hexagonal Nb6Ba3Si4O26 (space group P-62m) / ML-r²SCAN+U / C33 249 GPa
Yb3Ir3Ga8 (space group Immm) / ML-DFT-r2SCAN / C33 169 GPa
monoclinic MgNiGe3Ir (space group Pc) / ML-DFT-r2SCAN / C33 210 GPa
orthorhombic TaPtLiO5 (space group Pnma) / ML-DFT-r2SCAN / C33 248 GPa